# Learned estimates of DFT results for possibly hypothetical materials (not calculations)

Si₀.₅₆₂₅Ge₀.₄₃₇₅/Si₀.₁₅₆₂₅Ge₀.₈₄₃₇₅ heterojunction on Ge₀.₉₀₆₂₅Sn₀.₀₉₃₇₅(001)
functional: ML-HSE06+SOC
remark: this method failed a lab check
hole barrier from the first layer into the second: -0.2 eV

In₀.₃₁₂₅Ga₀.₆₈₇₅As₀.₁₂₅Sb₀.₈₇₅/In₀.₅Ga₀.₅P₀.₅Sb₀.₅ heterojunction on InP(001)
functional: ML-HSE06+SOC
remark: this method failed a lab check
hole barrier from the first layer into the second: 0.6 eV